At the ML-r2SCAN with HSE06's shift level, amorphous Hf70Y25Al5 oxide (remark: a learned potential made the glass; this method failed a lab check) shows a predicted Tauc gap of 5.5 eV.
At the ML-r2SCAN level, YSeO3Cl (Pnma, #62) shows an electron effective mass of 4 electron masses.